Predictions of a model fitted to DFT for known or invented materials:

Crystal	Symmetry	Method	Static permittivity
CuGa3P2Se2	I-4	ML-r²SCAN	11.8
tetragonal Co3V5La6O22	P-42m	ML-r2SCAN+U and HSE06	37.0
tetragonal NbZnLaCaN4	I-4	ML-r²SCAN	20.6
BaTiV2O8	Cc	ML-r²SCAN	23.3
orthorhombic VO(SO4) (vanadyl sulfate)	Pnma	ML-r2SCAN+rVV10, with HSE06's ε∞	7.5
Mg3SbAs	P3m1	ML-r2SCAN and r2SCAN+rVV10	23.3
triclinic FePdSr2O3S	P-1	ML-r2SCAN and PBEsol+U	19.4
hexagonal In5Zn5Nb2BaN11	P6_3/mmc	ML-r2SCANh	22.8
monoclinic FeCuLiF6	C2/c	ML-r2SCAN+U and HSE06	7.7
tetragonal ZnYAsO	P4/nmm	ML-r²SCAN	23.5
triclinic GaSi5H3O2N4·2H2O	P1	ML-r2SCAN and r2SCAN+rVV10	4.86
hexagonal W2Na3Cl9	P6_3/mmc	ML-r2SCAN+U+rVV10 and HSE06	5.37
Ge2W3O13	P1	ML-r2SCAN+U, with HSE06's ε∞	20.1
tetragonal Ca4Te2SeS	I-42m	ML-r2SCAN and r2SCAN+rVV10	7.5
Sr2TeS	P21/m	ML-r2SCAN and r2SCAN+rVV10	11.0
monoclinic MnSrGe2O6	C2/c	ML-r2SCAN+U, with HSE06's ε∞	9.7
orthorhombic KCsGeSe2	Ibam	ML-r2SCAN and r2SCAN+rVV10	8.9
triclinic Sn15BaO31	P1	ML-PBE0	11.9
SeV4O9	Pmmn	ML-r²SCAN	18.1
tetragonal Rb3Sb2PCl12	P4_2/ncm	ML-r2SCAN and r2SCAN+rVV10	10.0
orthorhombic PtZnMgO4	Imma	ML-r2SCANh	8.8
orthorhombic ordered Sc0.5In0.5N	Pna2_1	ML-r²SCAN	12.3
orthorhombic Rh2La4O9	Pbcn	ML-r²SCAN	21.1
monoclinic Hf2GdSrO8	P2_1/c	ML-r2SCAN and HSE06	14.5
cubic V2SnO4	Fd-3m	ML-PBEsol+U	12.7
monoclinic CoAg3F6	P2_1/c	ML-r2SCAN+U and HSE06	9.4
YZrSbO6	P42nm	ML-r²SCAN	16.8
Tl2(SeO3)3	P21/c	ML-r²SCAN	11.0
cubic Si3N4 (silicon nitride)	Fd-3m	ML-r²SCAN	11.4
orthorhombic Be3Sr6Si2Ge4O21	Pmmn	ML-r²SCAN	10.2
monoclinic V2HfSr3O9	C2	ML-r2SCAN+U and HSE06	54.7
trigonal Ca2SrP2	P-3m1	ML-r²SCAN	13.3